1. orthorhombic Al1 Au5 Sr4 in Pmc21, No. 26: ML-r2SCAN meta-GGA cohesive energy including spin-orbit coupling 3.62 eV per atom
2. monoclinic La2 Pd3 Pt2 in C2/m, No. 12: ML-r2SCAN meta-GGA quasi-static Q_LSPR (−ε_1/ε_2) at 633 nm 0.01
3. monoclinic Cs2 Fe1 Hg3 K3 Se7 in P21/c, No. 14: ML-r2SCAN+rVV10 effective hole mass along the crystallographic c axis 4.4 m_e
4. monoclinic In1 Li2 O12 Sc1 Si4 in C2, No. 5: ML-HSE06 hybrid DFT predicted band gap in the presence of spin-orbit coupling 6.43 eV
5. hexagonal Ag4 Ba1 Hf1 in P6/mmm, No. 191: ML-r2SCAN meta-GGA S-wave velocity V_S 1.50 km/s
6. monoclinic Ag8 Na4 O21 P6 in P21/c, No. 14: ML-r2SCAN meta-GGA atomisation energy per atom 4.50 eV per atom
7. monoclinic Ca2 K3 Pa1 Te6 in C2/m, No. 12: ML-r2SCAN shifted to the HSE06 gap with spin–orbit coupling RI at 589 nm 2.72
8. rhombohedral Fe3 Ge1 Zn1 in R-3m, No. 166: ML-r2SCAN meta-GGA ρ 7.48 g/cm3
9. orthorhombic As3 Ca12 N2 Sb3 in Aea2, No. 41: ML-r2SCAN+rVV10 shifted to the HSE06 gap photovoltaic efficiency limit of a 0.5 μm film from direct optical transitions 25.4 %
10. cubic Ba1 Ca2 O6 Te1 in P-43m, No. 215: ML-r2SCAN with spin–orbit coupling valence-band linear Rashba/Dresselhaus spin-splitting coefficient 0.0382 eV Å
11. tetragonal Ag1 Cu1 P1 S4 in I-4, No. 82: ML-r2SCAN+rVV10 stiffness matrix element C12 36 GPa
12. MnCo12Ni10Sb4 in P2/m: ML-r2SCAN+rVV10 bulk modulus of elasticity 162 GPa
13. monoclinic Ge2 V1 Zr1 in C2/c, No. 15: ML-r2SCAN meta-GGA real permittivity ε′ at 633 nm 5.8
14. NbFePtGa in I-4m2: ML-r2SCAN meta-GGA wavelength of the reflectance dip 539 nm
15. orthorhombic Al4 La3 Ni1 in Pmmn, No. 59: ML-r2SCAN meta-GGA stiffness matrix element C33 94 GPa
16. Ru2HfAl in P4/mmm: ML-r2SCAN meta-GGA stiffness matrix element C44 96.2 GPa
17. tetragonal Ge3 La2 Pd4 Sb1 in P-4m2, No. 115: ML-r2SCAN meta-GGA real permittivity ε′ at 633 nm -3.4
18. orthorhombic Al2 Ir3 Mg3 in Pnma, No. 62: ML-r2SCAN meta-GGA imaginary dielectric function ε_2 (interband only) at 1.25 eV 27.8
19. trigonal Li2 Y1 in P-3, No. 147: ML-r2SCAN meta-GGA imaginary dielectric function ε_2 (interband only) at 2 eV 8.7
20. tetragonal Al6 Rh1 Sc1 in P4/mmm, No. 123: ML-r2SCAN meta-GGA electronic density of states at the Fermi level N(E_F) 0.313 per eV per atom
21. In0.75Al0.25As/In0.25Al0.75As0.875P0.125 on GaAs(001): ML-HSE06 with spin–orbit coupling predicted band gap of the first layer 0.92 eV
22. monoclinic Pd13 Sn1 W2 in C2/m, No. 12: ML-r2SCAN meta-GGA zero-point vibrational energy 26.1 meV atom⁻¹
23. monoclinic Cd1 Sc1 Te5 in C2/m, No. 12: ML-r2SCAN+rVV10 elastic modulus (E) 36.0 GPa
24. rhombohedral Co1 Zn3 Zr2 in R-3m, No. 166: ML-r2SCAN meta-GGA volume-normalized absorption cross section of a small nanosphere in water (400–700 nm) 17.8 μm²/μm³
25. monoclinic Ba2 Cs2 O3 in P21/c, No. 14: ML-r2SCAN shifted to the HSE06 gap photon energy at which the direct absorption coefficient reaches 1 μm⁻¹ 3.28 eV
26. Er3MgRh4 in Im-3m: ML-r2SCAN meta-GGA (remark: 4f moments left out) net spin moment 0.001 μB per atom
27. orthorhombic La6 Rh12 Sb1 Si9 Sn2 in Amm2, No. 38: ML-r2SCAN meta-GGA ΔE_f with SOC -1.03 eV per atom
28. orthorhombic La7 P2 Zn1 in Pmc21, No. 26: ML-r2SCAN+rVV10 reflectance at a wavelength of 633 nm 61.4 %
29. tetragonal La1 Li1 O4 Pt2 in P4/nmm, No. 129: ML-r2SCAN meta-GGA effective mass of holes in the a–b plane 1.01 m_e
30. rhombohedral Ca4 La3 Ni8 Zr9 in R3m, No. 160: ML-r2SCAN meta-GGA real permittivity ε′ at 633 nm 0.5
31. tetragonal Bi2 Ce2 P1 Ra2 in I4/mmm, No. 139: ML-r2SCAN+rVV10 cohesive energy including spin-orbit coupling 3.90 eV per atom
32. monoclinic Ag2 In4 Ni1 Pt1 Sr2 in Pm, No. 6: ML-r2SCAN meta-GGA reflectivity at the dip 48.4 %